Surrogate-model predictions

At the estimated r2SCAN+rVV10 level, the yttrium hexaboride (110) (Pm-3m)/cobalt monoboride (210) (Pnma) interface shows a work of separation of 3.19 J/m².
At the estimated r2SCAN+rVV10 level, the dicobalt silicide (101) (Pnma)/LaCu2(10-11) (P6/mmm) interface shows a work of separation of 3.33 J/m².